- Ca$_{8}$Ge$_{7}$N$_{16}$Si (P2$_{1}$, #4): ML-r2SCAN shifted to the HSE06 gap birefringence in the long-wavelength limit 0.029
- AsGeMgP (Cc, #9), at a temperature of 300 K: ML-r2SCAN+rVV10 lattice thermal conductivity at a grain size of 100 nm 6.4 W/mK